Machine-learning estimates, not calculations

[ML-predicted HSE06] InGaZnO4 (space group P2/m), Te on O's site next to a vacancy of O, an ordered alloy: association energy ((Te(O)–V(O))[2+] from Te(O)[0] + V(O)[2+], > 0 is attractive) = 0.8 eV
[estimated HSE06] ordered Hf0.5Zr0.5O2 (space group Pc), Ga(O)–F(i) pair, long-range-ordered alloy: association energy ((Ga(O)–F(i))[3−] from Ga(O)[2−] + F(i)[−], > 0 is attractive) = 0.36 eV
[estimated HSE06] cubic GaAs, As(Ga)–Be(Ga) pair: association energy ((As(Ga)–Be(Ga))[−] from As(Ga)[0] + Be(Ga)[−], > 0 is attractive) = 0.07 eV
[ML-predicted HSE06] corundum Al2O3, Sb hopping between interstitial positions, q = +3: migration barrier = 3.06 eV